* Sr5Tl3 (I4/mcm): ML-r2SCAN plasma frequency 1.84 eV
* Sr2Zn6In (P-3m1): ML-r2SCAN plasma frequency 4.85 eV
* ScPtHf4 intermetallic (Cmcm): ML-r2SCAN plasma frequency 2.77 eV
* Au3SbO4 (I-42m): ML-r2SCAN plasma frequency 0.78 eV
* Ni3Zn3Si (R-3m): ML-r2SCAN plasma frequency 5.40 eV
* Au1 Ga1 Y1 Zn2 Zr1 (Imm2): ML-r2SCAN plasma frequency 3.53 eV
* BaIr3Al4 (P4/mmm): ML-r2SCAN plasma frequency 4.19 eV
* Ba6AsSb2 (Cmm2): ML-r²SCAN+rVV10 plasma frequency 0.88 eV
* Mn2Ni5Zn2 intermetallic (C2/m): ML-r2SCAN plasma frequency 3.67 eV
* Sc6Cu5Ag intermetallic (Cmmm): ML-r2SCAN plasma frequency 4.69 eV
* hafnium zirconium silicide Hf3Zr2Si4 (Pmmm): ML-r2SCAN plasma frequency 3.07 eV
* ordered CrCoPdSe1.6S2.4 (P6/mmm): ML-r2SCAN plasma frequency 1.57 eV
* Hf5Ti intermetallic (P-62m): ML-r2SCAN plasma frequency 3.41 eV
* Co7Ni6Ir5Rh2 intermetallic (Pmn21): ML-r2SCAN plasma frequency 3.58 eV
* cobalt tantalum telluride Co2TaTe2 (Pnma): ML-r2SCAN plasma frequency 2.22 eV
* P1 Rh5 (C2/m): ML-r2SCAN plasma frequency 4.44 eV
* nickel manganese vanadium sulfide NiMnVS4 (Imma): ML-r2SCAN plasma frequency 1.85 eV
* P1 Se4 Ti3 Y8 (R-3m): ML-r2SCAN plasma frequency 1.47 eV
* titanium carbide Ti6C5 (P63/mmc): ML-r2SCAN plasma frequency 2.30 eV
* Ge3 S4 Se1 Y8 (R-3m): ML-r²SCAN+rVV10 plasma frequency 3.65 eV
* Al5 In6 La5 Pt3 Sr3 (P21/m): ML-r2SCAN plasma frequency 1.98 eV
* strontium nickel rhodium oxide Sr4NiRh3O12 (Im-3m): ML-r²SCAN+U plasma frequency 2.13 eV
* Sc2CoSn2 (C2/c): ML-r2SCAN plasma frequency 1.87 eV
* Al2 Ga1 Ge1 W12 (I4/mmm): ML-r2SCAN plasma frequency 3.99 eV
* Mg4InAg intermetallic (C2/m): ML-r2SCAN plasma frequency 6.92 eV
* Zr6RuMg2 intermetallic (P-62m): ML-r2SCAN plasma frequency 2.97 eV
* Sr2Pt3Sn5 intermetallic (Ibam): ML-r2SCAN plasma frequency 3.36 eV
* MgRh2Cu8 intermetallic (C2/m): ML-r2SCAN plasma frequency 4.59 eV
* ScAl8V5Sn2Pd2 (C2/m): ML-r2SCAN plasma frequency 1.97 eV
* calcium palladium silicide Ca6Pd2Si (P-62m): ML-r2SCAN plasma frequency 2.30 eV
* Al4AgPd2Pt2Rh3 (Cmmm): ML-r2SCAN plasma frequency 4.37 eV
* C2 Ge6 Nb3 Zr1 (P1): ML-r2SCAN plasma frequency 2.99 eV